Surrogate-model predictions for possibly hypothetical materials

Within ML-r2SCAN+rVV10, without spin-orbit coupling, averaged at 300 K, over all directions, Sm4O4S3 in Amm2 is found to have an avg. mh* of 1.01 m_0. Within ML-r2SCAN+U, SrCaCu2Se4 in P-1 is found to have a shear modulus G of 21.8 GPa. KGeNF2 in P21/m was studied in ML-HSE06, where its estimated energy band gap equals 4.57 eV. Within ML-r2SCAN with HSE06 band edges, Cu incorporated on the Mg sublattice (CuMg) in Ag2MgGeS4 in I-4 (remark: further charges may be stable) is found to have a (+/0) CTL above the VBM of 0.28 eV.